Estimates, from a fitted model

Columns: ML-estimated second-order elastic constant C44 [GPa]; ML-estimated energy of formation [eV/atom]
Ni<sub>0.91</sub>Mn<sub>0.09</sub> is 130, -0.08
Ti<sub>0.6</sub>Pt<sub>0.4</sub> is 57, -0.78
Mo<sub>3</sub>Sb<sub>6.3</sub>Te<sub>0.7</sub> is 69, -0.14
SeO<sub>6</sub> is 4.2, -0.11
HoNi2B2S is 76, -0.82
Ni<sub>2</sub>FeGa is 110, -0.26
TiW<sub>2</sub>O<sub>8</sub> is 29, -2.46
holmium nickel gallium carbide (HoNi2Ga2C) is 54, -0.53